Machine-learning estimates for materials that may not exist (not calculations).

crystal & method & remark & Schottky barrier Φ$_n$ [eV] \\
\hline
ZrIr$_2$/β-Ga$_2$O$_3$ (001) interface & ML-r2SCAN with HSE06 band edges & this method failed a lab check & 0.09 \\